Estimates for ideal, clean interfaces

formula & method & remark & result \\
\hline
Fm-3m Rh(100) on Im-3m K(110) & ML-estimated r2SCAN+rVV10 & - & interface separation energy 1.34 J m⁻² \\
Mo2C (101)/BaZnF4 (010) interface & ML-estimated r2SCAN+rVV10 & this method failed a lab check: work of separation & interface separation energy 0.81 J m⁻² \\
TbHg (100)/K (100) interface & ML-estimated r2SCAN+rVV10 & - & interface separation energy 0.85 J m⁻² \\
LaZn (110)/BaZnOS (110) interface & ML-estimated r2SCAN+rVV10 & this method failed a lab check: work of separation & interface separation energy 2.36 J m⁻² \\
In (001)/Co2Si (001) interface & ML-estimated r2SCAN+rVV10 & - & interface separation energy 2.33 J m⁻² \\
LiF (100)/ZnGa2Se4 (100) interface & ML-estimated r2SCAN+rVV10 & - & interface separation energy 0.12 J m⁻² \\
FeP2 (001)/CaCN2 (11-20) interface & ML-estimated r2SCAN+rVV10 & - & interface separation energy 0.96 J m⁻² \\
CuPd (110) deposited on Nb2O5 (100) & ML-estimated r2SCAN+rVV10 & this method failed a lab check: a work of adhesion's change between two substrates & work of interfacial separation per unit area 1.08 J m⁻² \\